Neural-network predictions

Compound  Symmetry  Theory  Predicted VBM–CBM gap [eV]
Ba3V2Se3S4  P6_3  ML-r2SCAN+rVV10  0.31